Estimated by a model fitted to DFT

According to surrogate r2SCAN+rVV10, the Mg (0001)/SrCaSi (001) interface (remark: this method failed a lab check: work of separation) has a work of separation of 0.98 J/m².